Estimates for ideal, clean interfaces

We ran ML-r2SCAN+rVV10 on Pm-3m VIr3(100) on I-42d CaGeN2(001) (remark: this method failed a lab check: work of separation) and found that its separation work is 3.8 J m-2. When α-Th(111) on a cubic Laves phase ScNi2(111) substrate is calculated with ML-r2SCAN+rVV10, the separation work is 3.65 J m-2. When rhombohedral HgIn(01-12) on a tetragonal MoO2(101) substrate is calculated with ML-r2SCAN+rVV10, the separation work is 1.19 J m-2. When P63/mmc V2AlC(0001) on P3121 GeO2(01-11) is calculated with ML-r2SCAN+rVV10 (remark: this method failed a lab check: work of separation), the separation work is 3.75 J m-2. We ran ML-r2SCAN+rVV10 on Pbcn V2C(010) on P-31c Ti3O(0001) and found that its separation work is 5.01 J m-2. When a Co(0001)/Ti-terminated Ti2SC(0001) stack is calculated with ML-r2SCAN+rVV10 (remark: this method has passed no lab check, and failed one on pairs that react), the ideal work of separation (W_sep) is 4.69 J m-2. We ran ML-r2SCAN+rVV10 on cubic CoSi(111) on a 6H SiC(0001)B substrate (remark: this method failed a lab check: work of separation) and found that its separation work is 4.05 J m-2. We ran ML-r2SCAN+rVV10 on rhombohedral PdCoO2(0001) on a cubic HfC(100) substrate and found that its separation work is 3.99 J m-2. When γ′-Cu3Al(001) on a rhombohedral GeSb2Te4(0001) substrate is calculated with ML-r2SCAN+rVV10 (remark: this method failed a lab check: work of separation), the separation work is 0.91 J m-2. When I4/mcm CoSn2(100) on P-6m2 WC(10-11) is calculated with ML-r2SCAN+rVV10, the separation work is 2.6 J m-2. We ran ML-r2SCAN+rVV10 on cubic Laves phase PrPt2(100) on a cubic NbO(100) substrate and found that its separation work is 3.37 J m-2. We ran ML-r2SCAN+rVV10 on a Zr(0001)/Li-terminated LiAlO2(101) stack (remark: this method failed a lab check: a work of adhesion's change between two substrates) and found that its ideal work of separation (W_sep) is 1.21 J m-2.